In place of calculations or measurements, all entries below give a machine-learned model's estimate of what the named method would yield. Some random noise has been added.

[ML-DFT-HSE06] The association energy (positive if bound) for neutral defects for the C_i–F_Te pair in cadmium(II) telluride is 2.1 eV.
Within ML-DFT-HSE06, the binding energy (neutral pair from neutral constituents, energy released on pairing) for a pair made of zinc-site phosphorus and a sulfur-site vacancy in zincblende ZnS comes to 2.9 eV.
This section concerns interstitial N next to interstitial Pt in wurtzite GaN (P63mc), whose association energy (energy released on pairing) for neutral defects in ML-DFT-HSE06 is 2.6 eV.
For the pair binding energy (neutral charge states, negative if unbound) for a pair of adjacent defects in single-layer MoTe2 comprising a single iron adatom and an extra zirconium atom on the monolayer, the ML-DFT-HSE06 value is about 1.0 eV.
This section concerns a Si–Cu defect pair (Si$_{\mathrm{Zn}}$–Cu$_{\mathrm{Zn}}$) in cubic SZn, whose binding energy E$_{b}$ (positive = bound) for neutral defects in ML-DFT-HSE06 is 3.77 eV.
Q: What is the ML-DFT-HSE06 defect binding energy (pair and separate parts all uncharged, positive means bound) for carbon at a site normally held by Se next to strontium on the Mo sublattice in single-layer MoSe2? A: 1.6 eV.
ML-DFT-HSE06 puts the neutral-pair binding energy for a pair of adjacent defects in single-layer MoS2 comprising an extra gold atom on the monolayer and sodium at a site normally held by Mo at about 1.30 eV.
